A fitted model's guesses for known or invented materials (not first-principles results).

When Rb<sub>3</sub>S<sub>2</sub>Se (Pbam) is calculated with ML-r2SCAN+rVV10 (remark: without LO-TO splitting), the highest optical phonon frequency at Γ is 428 cm^-1.
We ran ML-r2SCAN on Bi<sub>3</sub>Nb<sub>3</sub>O<sub>24</sub>Sn<sub>2</sub>VZr<sub>3</sub> (P1) (remark: without LO-TO splitting) and found that its highest optical phonon frequency at Γ is 846 cm^-1.
When Ge<sub>26</sub>Ni<sub>9</sub>Sc<sub>22</sub>Y<sub>6</sub> (Amm2) is calculated with ML-r2SCAN (remark: without LO-TO splitting), the highest optical phonon frequency at Γ is 298 cm^-1.
We ran ML-r2SCAN on Ba2CaCuBF12 (P2/m) (remark: without LO-TO splitting) and found that its highest optical phonon frequency at Γ is 1008 cm^-1.
When In2SiO5 (P-1) is calculated with ML-r2SCAN (remark: without LO-TO splitting), the highest optical phonon frequency at Γ is 963 cm^-1.
When FeO<sub>6</sub>TeY (P-31c) is calculated with ML-r2SCAN+U (remark: without LO-TO splitting), the highest optical phonon frequency at Γ is 735 cm^-1.
We ran ML-r2SCAN+rVV10 on Bi<sub>5</sub>Cu<sub>3</sub>Li<sub>2</sub>S<sub>10</sub> (P-1) (remark: without LO-TO splitting) and found that its highest optical phonon frequency at Γ is 350 cm^-1.
When C<sub>6</sub>H<sub>12</sub>MgO<sub>14</sub>As<sub>2</sub> (P-1) is calculated with ML-r2SCAN+rVV10 (remark: without LO-TO splitting), the highest optical phonon frequency at Γ is 3677 cm^-1.
When CdOSbY (I-42m) is calculated with ML-r2SCAN (remark: without LO-TO splitting), the highest optical phonon frequency at Γ is 424 cm^-1.
We ran ML-r2SCAN+rVV10 on NbO<sub>5</sub>Ta (C2) (remark: without LO-TO splitting) and found that its highest optical phonon frequency at Γ is 920 cm^-1.
When AsF<sub>2</sub>Rb<sub>5</sub>S<sub>4</sub> (C2) is calculated with ML-r2SCAN+rVV10 (remark: without LO-TO splitting), the highest optical phonon frequency at Γ is 477 cm^-1.
We ran ML-r2SCAN+rVV10 on SnSc2Se4 (R3m) (remark: without LO-TO splitting) and found that its highest optical phonon frequency at Γ is 274 cm^-1.